Properties predicted by machine learning for known or invented materials (not calculations).

We ran ML-DFT (r2SCAN) on a tetragonal SrAg2O2(110) slab in I41/amd and found that its ionization potential is 4.54 eV. When a cubic platinum diphosphide (110)/orthorhombic indium(I) iodide (111) stack is calculated with ML-r2SCAN+rVV10 with HSE06 band edges, the VBM of PtP2 relative to InI is -0.33 eV. When amorphous Al2O3/In2O3-doped ZnO (19.3 mol% Al2O3 and 1.2 mol% In2O3) is calculated with ML-r2SCAN with HSE06's shift (remark: a learned potential made the glass; this method failed a lab check), the estimated optical band gap Eg from the Tauc plot is 2.95 eV. When Al24Zn10InGa3 in Imm2 is calculated with ML-DFT (r2SCAN), the estimated band gap is 0.00 eV. We ran an ML model of a dielectric-dependent hybrid+SOC on LaAl0.5Sc0.5O3/SrGeO3 on CaZr0.75Ti0.25O3(001) (remark: this method failed a lab check) and found that its VBM of LaAl0.5Sc0.5O3 relative to SrGeO3 is -0.11 eV. When the VSr/amorphous alumina interface is calculated with ML-DFT (r2SCAN) (remark: a learned potential made the glass; this method failed a lab check), the effective workfunction Φ_eff is 3.27 eV. When Tl2TeI6 in P6/m (at 300 K) is calculated with ML-r2SCAN+rVV10, the phonon thermal conductivity of the isotopically pure crystal is 0.257 W m-1 K-1. We ran ML-DFT (r2SCAN) on rhombohedral Sr2Ag12Rh5 in R-3m and found that its estimated band gap is 0.00 eV. When monoclinic Ag3Pd8Ga3 in C2/m is calculated with ML-DFT (r2SCAN), the formation enthalpy is -0.37 eV/atom. We ran ML-HSE06, on the structure from r2SCAN+rVV10 on Rb2Mg3Te4 in Ibam and found that its electronic contribution to the relative permittivity at the HSE06 level is 4.49. When neutral V_Al in rhombohedral SrCaAl in R-3m (at the Al-rich extreme) is calculated with ML-DFT (r2SCAN), the formation energy is 1.22 eV. We ran ML-DFT (r2SCAN) on Th3ScBe3AlO12 in I4/mmm and found that its formation enthalpy is -3.53 eV/atom. When the (01-12) surface of Ba3LuScS6 in R-3c (from the bulk band edges) is calculated with ML-r2SCAN+rVV10, the ionization potential is 3.80 eV. When bismuth scandate/lead hafnate on PrScO3(001) is calculated with an ML model of a dielectric-dependent hybrid+SOC (remark: this method failed a lab check), the CBM of PbHfO3 relative to BiScO3 is -0.09 eV. When Co72Mg25P3 amorphous alloy is calculated with ML-DFT (r2SCAN) (remark: a learned potential made the glass; the modulus is about 15% above a fully relaxed glass's), the modulus of elasticity in tension is 109 GPa. When orthorhombic Hg2Nb2O7 in Ima2 is calculated with ML-DFT (r2SCAN) (remark: without LO-TO splitting), the highest Γ-point phonon frequency is 869 1/cm. We ran ML-DFT (r2SCAN) on orthorhombic NbV4Ge3 in Pmmm and found that its ωp is 2.76 eV. We ran ML-DFT (r2SCAN) on Hf2Ta4C5 in C2 and found that its direction-averaged coefficient of linear thermal expansion (CLTE) at 300 K is 5.0 ppm/K. When a-C68Ag32 (2.225 g/cm3) is calculated with ML-r2SCAN+rVV10 (remark: a learned potential made the glass), the modulus of elasticity in tension is 137 GPa. When amorphous S61La35Sc4 oxide is calculated with an ML model of a learned potential, the mass per unit volume is 4.01 g/cm3. We ran ML-r2SCAN+rVV10 with HSE06 band edges on a film of platinum(111) on silica(001) (α-cristobalite structure) and found that its electron Schottky barrier is 4.06 eV. When a rhombohedral Al(NH3)Br3(11-23) slab in R3m (from the bulk band edges) is calculated with ML-hybrid DFT (HSE06), the ionization potential is 7.48 eV. We ran ML-DFT (r2SCAN) on the (110) surface of Ca2ZnSbN in P4/mmm and found that its E_vac − EF is 2.72 eV. When PtN2Se2 in C2/m is calculated with ML-r2SCAN and r2SCAN+rVV10, the static relative permittivity is 9.1. When a-GeO2-SnO2-Ga2O3 (27.8 mol% SnO2 and 11.1 mol% Ga2O3, balance GeO2) is calculated with ML-DFT (r2SCAN) (remark: a learned potential made the glass), the ε(0) is 9.5. We ran ML-r2SCAN+rVV10 with HSE06 band edges on P42/mnm CrO2(100) on Pnma MoO3(100) (remark: this method failed a lab check) and found that its electron Schottky barrier is 0.76 eV. When the (2-1-13) surface of CaHg3Ti4O12 in R3 is calculated with ML-r2SCAN+rVV10, the ionization potential is 6.66 eV. We ran ML-DFT (r2SCAN) on a rhombohedral PrSmAl2O6(10-10) slab in R32 (remark: 4f levels left out) and found that its ionization potential is 5.61 eV. We ran an ML model of the study of adsorption in HSE06+D4 (starting from r2SCAN's structures) on the (0001) surface of Mg12Zn7Rh2 in P3 and found that its ΔE_ads(CO) at the HSE06-D4 level is -0.82 eV. When single-layer hafnium diselenide in contact with molybdenum(110) is calculated with ML-r2SCAN+rVV10 with HSE06 band edges (remark: this method failed a lab check), the electron Schottky barrier is 0.22 eV. When a monoclinic Ti7Nb6N15(101) slab in C2/m is calculated with ML-DFT (r2SCAN), the surface energy σ is 1.39 J/m2. We ran ML-DFT (r2SCAN) on the (001) surface of YScPd in Pnma and found that its E_vac − EF is 2.87 eV.